{"compound": "AgMg(110)/orthorhombic perovskite-structured lanthanum scandate (010) stack", "method": "ML-r²SCAN+rVV10 with HSE06 band edges", "electron injection barrier [eV]": 2.3}
{"compound": "amorphous Si31Se69", "method": "ML-r2SCAN", "remark": "a learned potential made the glass", "dielectric constant κ (static)": 5.7}
{"compound": "a-Al2O3 with a crystalline W3MoC4 overlayer, interfacial oxygen 4.5 nm⁻²", "method": "ML-r2SCAN", "remark": "a learned potential made the glass", "unrelaxed interfacial separation energy per unit area [J m-2]": 2.6}
{"compound": "HgZn(SeH)SeCl", "space_group": "P21/m", "method": "ML-HSE06+D3", "predicted Eg [eV]": 2.2}
{"compound": "monoclinic K3SmAs2O8", "space_group": "C2/c, #15", "system": "(021) surface, from the bulk band edges", "method": "ML-r²SCAN+rVV10", "remark": "4f levels left out", "ionization energy [eV]": 6.0}
{"compound": "hexagonal Sr2Fe8CoO16", "space_group": "P63/m, #176", "method": "ML-r²SCAN+U", "remark": "without LO-TO splitting", "highest-frequency Γ mode without LO–TO splitting [cm-1]": 719}
{"compound": "double perovskite Ca2InNbO6", "method": "ML-r2SCAN", "hole effective mass [m0]": 4}
{"compound": "orthorhombic Ca3BePd2I12", "space_group": "Pnma, #62", "method": "ML-r²SCAN+rVV10", "formation energy per atom [eV/atom]": -1.1}
{"compound": "monoclinic Ti3V2O6", "space_group": "C2/m, #12", "method": "ML-r2SCAN", "bulk elastic modulus [GPa]": 180}
{"compound": "trigonal Mg7Cd7Hg16Rh2O32", "space_group": "P3m1, #156", "system": "vacancy on the rhodium sublattice (VRh)", "method": "ML-r²SCAN with HSE06 band edges", "remark": "further charges may be stable", "(−1/0) defect level above the top of the valence band [eV]": 0.8}
{"compound": "hexagonal LiMgSb", "space_group": "P63mc, #186", "method": "ML-r2SCAN", "formation energy per atom [eV/atom]": -0.6}
{"compound": "orthorhombic BaScAgSe3", "space_group": "Cmcm, #63", "method": "ML-r²SCAN+rVV10", "remark": "without LO-TO splitting", "highest-frequency Γ mode without LO–TO splitting [cm-1]": 229}
{"compound": "junction between GaSb0.9375As0.0625 and Al0.875Ga0.125As0.0625Sb0.9375 on a (001) InP substrate", "method": "ML-HSE06 with spin–orbit coupling", "remark": "this method failed a lab check", "conduction band offset ΔEc (positive if lower in GaAs0.0625Sb0.9375) [eV]": 0.0}
{"compound": "monoclinic Tm3Mn2SbSe4S4", "space_group": "C2, #5", "system": "at 300 K", "method": "ML-r2SCAN", "κ_lat without phonon-isotope scattering [W/m-K]": 1.1}
{"compound": "orthorhombic K2PbCr2O8", "space_group": "P212121, #19", "method": "ML-HSE06", "predicted Eg [eV]": 3.9}
{"compound": "a-Be0.9Y0.1O1.05 in contact with tungsten diselenide monolayer", "method": "ML-r²SCAN with hybrid band edges", "remark": "a learned potential made the glass; this method failed a lab check", "ΔEc (Be0.9Y0.1O1.05 relative to WSe2) [eV]": 3.0}
{"compound": "monoclinic Tl2CO3", "space_group": "C2/c, #15", "system": "(11-2) surface", "method": "ML-r²SCAN+rVV10", "specific surface energy [J m-2]": 0.3}
{"compound": "monoclinic Rb2Ti3RuO8", "space_group": "P21/m, #11", "method": "ML-r2SCAN", "r2SCAN-BTE orientationally averaged lattice thermal conductivity at 300 K in the isotopically pure limit [W/m-K]": 3}
{"compound": "nickel(001)/bismite-structured bismuth oxide (010) stack", "method": "ML-r²SCAN+rVV10 with HSE06 band edges", "electron injection barrier [eV]": 1.3}
{"compound": "triclinic MnGa2Al", "space_group": "P-1, #2", "system": "(1-21) surface", "method": "ML-r²SCAN+rVV10", "specific surface energy [J m-2]": 1.1}
{"compound": "monolayer SnO on TaN(110)", "method": "ML-r²SCAN+rVV10 with HSE06 band edges", "remark": "this method failed a lab check", "electron injection barrier [eV]": 1.8}
{"compound": "bilayer Pt2GaSe3", "method": "ML-r²SCAN+rVV10", "remark": "this method failed a lab check", "interlayer separation energy [J m-2]": 0.50}
{"compound": "amorphous Sn25.7Ga4.2In3.2Zn2.1O64.7", "method": "ML-r²SCAN+rVV10", "remark": "a learned potential made the glass", "formation energy relative to the pure elements [eV/atom]": -1.8}
{"compound": "platinum(110) deposited on potassium telluride (110)", "method": "ML-r²SCAN+rVV10", "remark": "this method failed a lab check", "work of interfacial separation [J m-2]": 1.6}
{"compound": "a-Al2O3 with a Ba3Pb overlayer", "method": "ML-r2SCAN", "remark": "a learned potential made the glass", "unrelaxed interfacial separation energy per unit area [J m-2]": 2.2}
{"compound": "orthorhombic Ca3AlP3", "space_group": "Pnma, #62", "system": "aluminum-site manganese (MnAl)", "method": "ML-DD-RSH-CAM", "remark": "further charges may be stable", "(0/+1) defect level above the top of the valence band [eV]": 0.1}
{"compound": "ruthenium(10-10) on a TaVO5(100) substrate", "method": "ML-r²SCAN+rVV10 with HSE06 band edges", "remark": "this method failed a lab check", "electron injection barrier [eV]": 0.1}
{"compound": "rhombohedral Bi2S3", "space_group": "R-3m, #166", "system": "bismuth diffusion via vacancies, ion charge: 3, path: the easiest", "method": "ML-HSE06 on a learned potential's paths", "diffusion barrier [eV]": 1.2}
{"compound": "a-HfO2 with a MoRh overlayer, interfacial oxygen 7 nm⁻²", "method": "ML-r2SCAN", "remark": "a learned potential made the glass", "unrelaxed interfacial separation energy per unit area [J m-2]": 2.6}
{"compound": "a-HfSiO4 with a crystalline molybdenum monocarbide overlayer", "method": "ML-r2SCAN", "remark": "a learned potential made the glass; this method failed a lab check", "eWF [eV]": 4.5}
{"compound": "hexagonal Be7Cu16Si8HgS32", "space_group": "P-6m2, #187", "method": "ML-r2SCAN", "predicted Eg [eV]": 1.3}
{"compound": "MoSSe monolayer (Se side down)/niobium nitride (100)", "method": "ML-r²SCAN+rVV10 with HSE06 band edges", "remark": "this method failed a lab check", "electron injection barrier [eV]": 0.4}